Surrogate-model predictions

4H-SiC, Cl_C substitution paired with an I_C substitution | ML-predicted HSE06 (remark: shallow levels aren't counted) | energy of the +3/+2 transition below the conduction band bottom: 1.63 eV
Al2O3, Na_Al with a neighbouring V_Al carrying total charge -5, corundum | surrogate HSE06 | migration energy: 2.47 eV
HfZrO4 (space group Pc), Ta on the Hf site beside Li at a Zr site, an ordered alloy | ML-predicted HSE06 | fixed-charge binding energy (q = -4): -0.19 eV
α-quartz SiO2 (space group P3221), As on O's site next to Zn on Si's site | estimated HSE06 (remark: shallow levels aren't counted) | ε(+3/+2) above the valence band maximum: 1.15 eV
monoclinic ZrO2, one N atom in place of a host O atom directly beside the Se_O substitutional defect | ML-estimated HSE06 | energy lowering upon pairing, N_O(+3) + Se_O(+2) → N_O–Se_O(+5): 0.89 eV
β-Si3N4, C_Si substitution paired with Zr at a Si site | ML-estimated HSE06 (remark: shallow levels aren't counted) | -2/-3 transition level relative to the CBM (downward): 0.85 eV
diamond cubic Si (space group Fd-3m), extra Li atom between lattice sites directly beside one Li atom in an interstitial position | ML-predicted HSE06 | E_B (neutral): -0.03 eV
beta-Ga2O3 (space group C2/m), Si_Ga-Si_O complex | surrogate HSE06 (remark: shallow levels aren't counted) | transition level above valence band (+3/+1): 2.08 eV
cubic CaF2, B_Ca-Hf_Ca pair | ML-predicted HSE06 | fixed-charge binding energy (q = +3): 0.04 eV
InGaZnO4 (space group P2/m), Be on In's site next to Zr on In's site, an ordered alloy | ML-estimated HSE06 | charge-neutral pair binding energy: 2.69 eV
wurtzite GaN, nearest-neighbour pair of the F_i defect and the N monovacancy | ML-predicted HSE06 | binding energy when E_F lies at mid-gap: 1.72 eV
diamond, Be on the C site paired with Hf in place of one C atom | estimated HSE06 | binding energy for all-neutral constituents: 4.79 eV